Formula  Symmetry  System  Method  ΔE_HCOO* (BEEF-vdW) [eV]
W3Ni  Ibam  (110) surface  ML-BEEF-vdW, on RPBE's structures  -2.23